These notes report only estimates from a machine-learned model of what the named methods would give, not calculations or measurements. Some random noise has been added.

Going by ML-estimated HSE06, the neutral-pair binding energy (positive when the pair is more stable than its separate neutral parts) for the first-neighbour pair formed by the Ti interstitial and a single Pt interstitial in wurtzite ZnO should be 1.7 eV.
Checked the ML-estimated HSE06 pair binding energy (neutral charge states, negative if unbound) for Zr occupying one Cu site with an interstitial Pt atom as its nearest neighbour in Cu2O (Pn-3m) and got 2.7 eV.
The short answer is that the ML-estimated HSE06 binding energy (cost of moving the two defects far apart, all species neutral) for the Li interstitial in the first coordination shell of As occupying one O site in CeO2 (Fm-3m) is 2.5 eV.
Density functional theory with ML-estimated HSE06 puts the neutral-pair binding energy (positive when the pair is more stable than its separate neutral parts) for Be substituting for Hf paired with the V_Hf defect at nearest-neighbour distance in HfSiO4 at about 0.6 eV.
In this work, the pairwise binding energy for substitutional B on the Ti site next to a single Te atom replacing O in anatase TiO2 (remark: all defects neutral) at the ML-estimated HSE06 level is about 3.1 eV.
ML-estimated HSE06 puts the defect-pair binding energy (all species neutral, positive for attraction) for Bi on the Ge sublattice adjacent to N at a site normally held by O in GeO2 (P3121) at 4.0 eV.
For the binding energy of a defect pair in zinc-blende BAs with Sn at a site normally held by B next to Ag substituting for B (remark: all defects neutral), ML-estimated HSE06 yields about 1.09 eV.
At the ML-estimated HSE06 level, the pairing energy (isolated neutral defects minus neutral pair, positive if bound) for Au substituting for Mo adjacent to the B-on-Mo substitution in bulk 2H-MoS2 is 1.3 eV.
For a defect pair in tetragonal SrTiO3 with the As_O substitutional defect next to a single F interstitial (remark: all defects neutral), we find the ML-estimated HSE06 defect-pair binding energy to be about 1.6 eV.
For the association energy (energy released on pairing, with all species neutral) of In0.5Ga0.5As, with In and Ga in alternate (001) planes (the real alloy is mostly random) with an empty In lattice site sitting right next to one Zr atom in place of a host Ga atom, ML-estimated HSE06 yields 1.06 eV.
The ML-estimated HSE06 value of the association energy (energy released on pairing, with all species neutral) for the vanadium interstitial and a single In atom replacing Ga on neighbouring sites in Ga2O3 is 0.8 eV.
Here the neutral complex binding energy for an extra Zr atom between lattice sites and a single Zr interstitial side by side in fluorite CeO2 is given by ML-estimated HSE06 as 0.59 eV.
[ML-estimated HSE06] The pair binding energy (energy of the isolated neutral defects minus that of the neutral pair) for MgO (Fm-3m) with the Ba_Mg substitutional defect sitting right next to a single Nb interstitial is about 1.8 eV.
Q: What is the ML-estimated HSE06 neutral-state binding energy for the nearest-neighbour pair of the La_C substitutional defect and F at a site normally held by C in diamond? A: 7.4 eV.
This section concerns Ru at an interstitial site paired with one Ru atom in an interstitial position at nearest-neighbour distance in bulk 2H-WS2, whose association energy (energy released on pairing, with all species neutral) in ML-estimated HSE06 is 1.07 eV.
The value we adopt for the ML-estimated HSE06 pair stabilization energy (energy saved by combining two neutral defects into a neutral complex) of the H-on-O substitution as a nearest neighbour of Re at a site normally held by Zr in monoclinic ZrO2 is 0.2 eV.
